Estimates for ideal, clean interfaces

{"formula": "film of LaCuO3(11-20) [R-3c] on LaSb(100) [Fm-3m]", "xc": "ML-r2SCAN+rVV10", "ideal work of separation [J m-2]": 2.2}
{"formula": "film of Ga(111) [Cmce] on PdCu3(110) [Pm-3m]", "xc": "ML-r2SCAN+rVV10", "ideal work of separation [J m-2]": 3.19}
{"formula": "film of CoPt(100) [P4/mmm] on Y5Ge3(10-10) [P6_3/mcm]", "xc": "ML-r2SCAN+rVV10", "ideal work of separation [J m-2]": 3.67}
{"formula": "film of Pt2Si3(10-10) [P6_3/mmc] on NdSe(100) [Fm-3m]", "xc": "ML-r2SCAN+rVV10", "ideal work of separation [J m-2]": 1.71}